Estimates for ideal, clean interfaces

{"compound": "I4/mcm Fe2B (101) covered by Cmcm ScGe (111)", "method": "surrogate r²SCAN+rVV10", "work of separation W_sep [J/m2]": 2.8}
{"compound": "WB (112) (α-MoB structure) with a Hf (0001) overlayer", "method": "surrogate r²SCAN+rVV10", "remark": "this method has passed no lab check, and failed one on pairs that react", "work of separation W_sep [J/m2]": 4.8}
{"compound": "P63mc CdSe (11-20) covered by Pm-3m PdCu3 (100)", "method": "surrogate r²SCAN+rVV10", "remark": "this method failed a lab check: work of separation", "work of separation W_sep [J/m2]": 1.6}
{"compound": "Fm-3m PbS (111) covered by Fm-3m ZrO2 (111)", "method": "surrogate r²SCAN+rVV10", "work of separation W_sep [J/m2]": 0.3}
{"compound": "P21/m MoTe2 (001) covered by Pbam Y4C5 (010)", "method": "surrogate r²SCAN+rVV10", "work of separation W_sep [J/m2]": 1.6}
{"compound": "Fm-3m La (110) covered by Fm-3m Al (110)", "method": "surrogate r²SCAN+rVV10", "work of separation W_sep [J/m2]": 2.3}
{"compound": "P4/mmm CoPt(101) on Pm-3m NbO(110)", "method": "surrogate r²SCAN+rVV10", "work of separation W_sep [J/m2]": 2}
{"compound": "R-3m BaSiF6(10-10) on P-421m BaS3(001)", "method": "surrogate r²SCAN+rVV10", "work of separation W_sep [J/m2]": 0.4}
{"compound": "Pnma GeS (100) covered by Immm CsS (011)", "method": "surrogate r²SCAN+rVV10", "work of separation W_sep [J/m2]": 0.3}
{"compound": "Pm-3m PrB6(111) on P-3m1 Ti2O(0001)", "method": "surrogate r²SCAN+rVV10", "work of separation W_sep [J/m2]": 3.9}
{"compound": "Pm-3n V3Si(110) on P-3m1 SnS2(0001)", "method": "surrogate r²SCAN+rVV10", "remark": "this method failed a lab check: work of separation", "work of separation W_sep [J/m2]": 4.5}
{"compound": "I-4 Zr3Te(110) on Pm-3n W(110)", "method": "surrogate r²SCAN+rVV10", "work of separation W_sep [J/m2]": 5}